Estimates for ideal, clean interfaces

crystal; theory; remark; work of separation W_sep [J m-2]
Ir(111) covered by Nb3Au(100); estimated r²SCAN+rVV10; -; 5.16
P3121 GaPO4(0001) on Pnnm CaBr2(110); estimated r²SCAN+rVV10; -; 0.7
LiBr(100) covered by LuIr2(111); estimated r²SCAN+rVV10; this method failed a lab check: work of separation; 0.87
4H SiC(10-10) covered by ThSiO4(110); estimated r²SCAN+rVV10; -; 1.5
rhombohedral MoS2(0001) covered by PrB6(111); estimated r²SCAN+rVV10; this method failed a lab check: work of separation; 0.42
Fd-3m SrPd2(110) on F-43m GaN(110); estimated r²SCAN+rVV10; this method failed a lab check: work of separation; 2.14
rhombohedral trifluoride-type AlF3(01−12) with an Ag(001) overlayer; estimated r²SCAN+rVV10; this method failed a lab check: a work of adhesion's change between two substrates; 0.33
ZnGa2O4(111) covered by CuAl(10-1); estimated r²SCAN+rVV10; this method failed a lab check: work of separation; 3.02